ML estimates for real and hypothetical materials (not simulated directly):

1. cubic LiCl(100)/cubic GeTe(110) interface: ML-r²SCAN+rVV10 with HSE06 band edges valence offset (film less substrate) -3.40 eV
2. Sc5ZrN4 in C2/m, (111) surface: ML-RPBE adsorption energy of S by RPBE -3.75 eV
3. CoCrSeO6 in P-31c: ML-PBEsol+U (remark: without LO-TO splitting) highest zone-center phonon 707 cm-1
4. MgS1−xSex (x = 0.0625)/HgxMg1−xS (x = 0.125) interface on GaAs(001): ML-HSE06 with spin–orbit coupling (remark: this method failed a lab check) hole barrier from the first layer into the second -0.24 eV